1. IrSr2P (#11): ML-DFT (r2SCAN) ΔHf -0.8 eV per atom
2. Ga0.375In0.625As/Al0.9375Ga0.0625As0.1875Sb0.8125, (001) orientation, at the in-plane lattice constant of In0.5Al0.5As: ML-HSE06 with spin–orbit coupling (remark: this method failed a lab check) ΔEc (Al0.9375Ga0.0625As0.1875Sb0.8125 relative to In0.625Ga0.375As) 1.0 eV